Values estimated by a neural network for possibly hypothetical materials (not calculations):

## Y3Fe4B6As3O22 (P1)
ML-r2SCAN+U and HSE06 results
sum of IR intensities: 27017 km/mol

## Ba2Na4MoRuO10 (I4122)
ML-DFT (r2SCAN) results
Debye temp. (from avg. phonon frequency): 577 K

## amorphous SrZrNbNaOx (Sr:Zr:Nb:Na = 39:36:16:9)
ML-r2SCAN+rVV10 results
remark: a learned potential made the glass
average cation coordination number: 6.15

## Ti3TaRu2 (P4/mmm)
ML-DFT (r2SCAN) results
elastic modulus c66: 77.9 GPa